Surrogate-model predictions

1. rhombohedral yttrium oxide fluoride, interstitial vanadium diffusion, q=0: ML-HSE06 hybrid DFT migration barrier 1.89 eV